## monolayer WS2 on Ru(10-10)
ML-r2SCAN+rVV10 results
ideal work of separation (unrelaxed): 1.57 J/m²

## monoclinic BaCa6Ga2Ag8 intermetallic (No. 12)
ML-DFT (r2SCAN) results
E_f: -0.29 eV/atom

## tetragonal BaIrZnGe2 (barium iridium zinc germanide) (No. 119)
ML-DFT (r2SCAN) results
plasma frequency: 4.10 eV

## Hf5Ge3 (10-10)/SrO (100) interface
ML-r2SCAN+rVV10 with HSE06 band edges results
remark: this method failed a lab check
Schottky barrier to the conduction band: 0.24 eV

## Pm-3m HfIr3(100) on Fm-3m Rb2S(111)
ML-r2SCAN+rVV10 with HSE06 band edges results
remark: this method failed a lab check
Schottky barrier to the conduction band: 0.49 eV

## Cu4GeO4 (Pcca)
ML-DFT (r2SCAN) results
conduction-band effective mass: 0.83 m0

## monoclinic Nb2V4Al3N3 (niobium vanadium aluminum nitride) (No. 15)
ML-DFT (r2SCAN) results
predicted band gap: 0.00 eV

## amorphous silicon calcium lanthanum oxide (Ca/(Si+Ca+La) = 0.39, La/(Si+Ca+La) = 0.11)
ML-r2SCAN with HSE06's shift results
remark: a learned potential made the glass; this method failed a lab check
predicted E_Tauc: 6.39 eV

## tetragonal Ag2ZnIrSe4 (silver zinc iridium selenide) (No. 121)
ML-r2SCAN+rVV10 results
elastic shear modulus: 12.5 GPa

## monoclinic Cd2SiO4 (No. 14)
ML-r2SCAN, quasi-harmonic to first order results
r2SCAN-calculated average linear thermal expansivity at T = 300 K: 8.3 ppm/°C

## hexagonal TaBeAl intermetallic (No. 194), (11-24)-oriented surface
ML-DFT (r2SCAN) results
surface energy per unit area: 2.73 J/m²

## LaAu2 (P2/m), Au and La on each other's sites, charge: 0
ML-DFT (r2SCAN) results
energy cost of swapping two nearby atoms: 2.94 eV

## tetragonal ordered Ba0.5Sr0.5I2 (102) (No. 129)
ML-DFT (r2SCAN) results
surface energy per unit area: 0.17 J/m²

## PtO2 (P212121), (011) surface, from the bulk band edges
ML-hybrid DFT (HSE06) results
ionization potential (IP): 8.11 eV

## two-layer ZrHfSe4
ML-r2SCAN+rVV10 results
remark: this method failed a lab check
energy per unit area required to separate the layers: 0.285 J/m²

## weberite-type ScMgNa2F7, F-on-Sc antisite (F_Sc)
ML-r2SCAN with HSE06 band edges results
remark: further charges may be stable
(0/1-) CTL above the VBM: 2.79 eV